Values estimated by a neural network for possibly hypothetical materials

When tetragonal Zn5Ba9O6(001) surface (No. 87) is calculated with an ML model of the study of adsorption in HSE06 (starting from r2SCAN's structures), the ΔE_ads(CO) at the HSE06 level is -0.92 eV. We ran ML-r2SCAN on the (001) surface of SrScIn2 (Pmma) and found that its γ_surf is 0.56 J/m2. We ran ML-r2SCAN+rVV10 on amorphous Ge36As5Se59 (remark: a learned potential made the glass) and found that its formation energy is -0.16 eV atom⁻¹. We ran ML-r2SCAN on cubic YOCl (No. 216) (remark: without LO-TO splitting) and found that its highest-frequency Γ mode without LO–TO splitting is 434 1/cm.